Surrogate-model predictions

1. hexagonal lanthanum sesquioxide, substitutional nitrogen impurity at the oxygen site adjacent to a substitutional nitrogen impurity at the oxygen site: ML-HSE06 complex binding energy (N_O× + N_O• → (N_O–N_O)•, positive means attraction) 1.74 eV